monoclinic Ga$_2$V$_4$O$_{13}$ in #14, Ga–V antisite pair, charge: 0 by ML-r2SCAN+U → ΔE for site exchange of a nearby atom pair 1.66 eV
Y(0001)/monolayer phosphorene contact by ML-r2SCAN+rVV10 with HSE06 band edges (remark: this method failed a lab check) → Φ$_{Bn}$ 0.70 eV
tetragonal TaNbNiZr in #99 by ML-r2SCAN → G 47.1 GPa
hexagonal BaPt$_3$In$_2$ in #191 by ML-r2SCAN → plasma frequency 5.17 eV
body-centered cubic nickel, single strontium impurity atom by ML-r2SCAN → impurity solution energy relative to its pure element 3.80 eV
monoclinic BaIr$_2$As$_2$ in #15 by ML-r2SCAN+rVV10, quasi-harmonic to first order → r²SCAN orientation-averaged coefficient of linear thermal expansion at 300 K 8.0 ppm/°C
orthorhombic SrAu$_2$SnS$_4$ in #23 by ML-r2SCAN+rVV10 → G 9.6 GPa
monoclinic Zn$_{16}$Hf$_7$VO$_{32}$ in #12 by ML-HSE06 → estimated band gap 3.12 eV